Rough figures, taken from calculations and perturbed at random

Formula & Symmetry & System & Functional & Remark & Result \\
\hline
α-quartz SiO2 & - & Zr_Si-V_Si pair & approximate HSE06 & a lower state of Zr_Si–v_Si(+1) may be missing; Zr_Si–v_Si can rearrange into a lower defect & location of ε(+1/0) above the valence band edge 1.42 eV \\
Al2O3 & R-3c & W migration by the interstitial mechanism, corundum, charge +2, unpaired electrons: 2 & approximate r2SCAN & 1 of the search's elastic bands or relaxations gave no result, which could hide a lower path & migration barrier (along [0 0 1]) 4.56 eV \\
4H-SiC & - & Mg_Si-C_i pair & approximate HSE06 & Mg_Si–C_i can rearrange into a lower defect & binding energy associated with Mg_Si(-1) + C_i(+2) → Mg_Si–C_i(+1) 2.71 eV \\
monoclinic HfO2 & - & Ba on Hf's site next to Si on Hf's site & approximate HSE06 & the host may rearrange around Ba_Hf–Si_Hf(+1); a lower state of Ba_Hf–Si_Hf(+1) may be missing; the host may rearrange around Ba_Hf–Si_Hf(0) & transition level above valence band (+1/0) 0.62 eV \\
beta-Si3N4 & P63/m & extra, interstitial O atom & approximate HSE06 & - & transition level above valence band (+1/0) -0.14 eV \\
diamond cubic Si & - & nearest-neighbour configuration of the As-on-Si substitution and substitutional Sn on the Si site & approximate HSE06 & - & binding energy for As_Si(+1) + Sn_Si(0) → As_Si–Sn_Si(+1) 0.35 eV \\
Y2O3 & - & Sn(i), q = 0, bixbyite & approximate r2SCAN & The lowest form's or the saddle's largest moves, in the smaller cell and then in HSE06, add up to over 0.8 Å, so HSE06's value is less sure & kinetic barrier to long-range diffusion (in all three dimensions) 1.9 eV \\
beta-Ga2O3 & C2/m & substitutional Ge on the Ga site as a nearest neighbour of a vacant O site & approximate HSE06 & - & fixed-charge binding energy for Ge_Ga(+1) + v_O(0) → Ge_Ga–v_O(+1) 0.79 eV \\
zinc-blende GaP & F-43m & Si at a Ga site beside O on the P site & approximate HSE06 & O_P–Si_Ga(-2) has rearranged away from the named sites & binding energy of the pair in charge state -2 1.25 eV \\
CuAu-I ordered InGaAs2 & P-4m2 & missing gallium atom beside tellurium replacing an arsenic atom, an ordered alloy & approximate HSE06 & v_Ga can rearrange into a lower defect & binding energy (positive if they attract) (between neutral defects) 1.74 eV \\
bixbyite Sc2O3 & - & N_O-Zr_Sc complex & approximate HSE06 & - & association energy for N_O(-1) + Zr_Sc(-1) → N_O–Zr_Sc(-2) -0.25 eV \\
wurtzite AlN & - & V_N defect and C occupying one N site side by side & approximate HSE06 & - & location of ε(+1/0) above the valence band edge 2.01 eV \\